Surrogate-model predictions

* polar orthorhombic HfO2 (space group Pca21), sulfur–tungsten defect pair (S(O)–W(Hf)): ML-estimated HSE06 (remark: shallow levels aren't counted) E(3−/2−) - E_VBM 5.03 eV